Estimates for ideal, clean interfaces

{"formula": "YSi(001)/BaHfN2(001) interface", "xc": "estimated r2SCAN+rVV10", "remark": "this method failed a lab check: work of separation", "work of separation per unit area [J/m^2]": 1.07}
{"formula": "Hf5Al3N(10-10)/δ-NbN(100) interface", "xc": "estimated r2SCAN+rVV10", "work of separation per unit area [J/m^2]": 2.45}
{"formula": "SiC(110) (F-43m)/CuAlS2(110) interface", "xc": "estimated r2SCAN+rVV10", "work of separation per unit area [J/m^2]": 1.68}
{"formula": "LaRu2(100)/BaO(100) interface", "xc": "estimated r2SCAN+rVV10", "remark": "this method failed a lab check: work of separation", "work of separation per unit area [J/m^2]": 1.76}
{"formula": "Cr(110)/BaO(110) interface", "xc": "estimated r2SCAN+rVV10", "remark": "this method failed a lab check: a work of adhesion's change between two substrates", "interface separation energy [J/m^2]": 1.56}
{"formula": "R-3m Y2C(0001) on Pm-3n Cr3Si(100)", "xc": "estimated r2SCAN+rVV10", "work of separation per unit area [J/m^2]": 3.21}
{"formula": "ZnSe(110)/CuAlS2(101) interface", "xc": "estimated r2SCAN+rVV10", "work of separation per unit area [J/m^2]": 0.67}
{"formula": "MgTe2(100)/MgI2(0001) interface", "xc": "estimated r2SCAN+rVV10", "work of separation per unit area [J/m^2]": 0.16}
{"formula": "V3S(101)/Ru(0001) interface", "xc": "estimated r2SCAN+rVV10", "work of separation per unit area [J/m^2]": 4.44}
{"formula": "LaZn(111)/ZrRu(100) interface", "xc": "estimated r2SCAN+rVV10", "work of separation per unit area [J/m^2]": 3.85}
{"formula": "SrHg(100)/bcc W(100) interface", "xc": "estimated r2SCAN+rVV10", "work of separation per unit area [J/m^2]": 2.36}
{"formula": "P213 PtAl(111) on Pm-3m LaB6(111)", "xc": "estimated r2SCAN+rVV10", "work of separation per unit area [J/m^2]": 2.29}
{"formula": "TaIr3(111)/Zn2V2O7(110) interface", "xc": "estimated r2SCAN+rVV10", "remark": "this method failed a lab check: work of separation", "work of separation per unit area [J/m^2]": 1.73}
{"formula": "Zr(0001) on RuB2(210) (ruthenium diboride structure)", "xc": "estimated r2SCAN+rVV10", "remark": "this method has passed no lab check, and failed one on pairs that react", "interface separation energy [J/m^2]": 4.66}
{"formula": "Ag(111)/SrMoO4(112) interface", "xc": "estimated r2SCAN+rVV10", "remark": "this method failed a lab check: a work of adhesion's change between two substrates", "interface separation energy [J/m^2]": 0.59}
{"formula": "Rh(100)/YPt2(100) interface", "xc": "estimated r2SCAN+rVV10", "work of separation per unit area [J/m^2]": 4.3}
{"formula": "hexagonal Co(10-10)/AlB2-type YSi2(11-20) interface", "xc": "estimated r2SCAN+rVV10", "work of separation per unit area [J/m^2]": 3.19}
{"formula": "TaAs2(20-1)/LiTl(100) interface", "xc": "estimated r2SCAN+rVV10", "work of separation per unit area [J/m^2]": 1.84}
{"formula": "Pm-3n Mo3Ga(100) on I-42d CuBS2(101)", "xc": "estimated r2SCAN+rVV10", "remark": "this method failed a lab check: work of separation", "work of separation per unit area [J/m^2]": 2.75}
{"formula": "Si3Ge(110) [diamond structure (100)]/La2Sn2O7(100) interface", "xc": "estimated r2SCAN+rVV10", "work of separation per unit area [J/m^2]": 4.27}
{"formula": "CuAu3(111)/RbBr(110) interface", "xc": "estimated r2SCAN+rVV10", "remark": "this method failed a lab check: work of separation", "work of separation per unit area [J/m^2]": 0.46}
{"formula": "TiH2(101)/Fe3Al2Si3(001) interface", "xc": "estimated r2SCAN+rVV10", "remark": "this method failed a lab check: work of separation", "work of separation per unit area [J/m^2]": 2.52}
{"formula": "Na(110)/V3B2(201) interface", "xc": "estimated r2SCAN+rVV10", "work of separation per unit area [J/m^2]": 1.4}
{"formula": "K(110)/Li2O(111) interface", "xc": "estimated r2SCAN+rVV10", "remark": "this method failed a lab check: a work of adhesion's change between two substrates", "interface separation energy [J/m^2]": 0.2}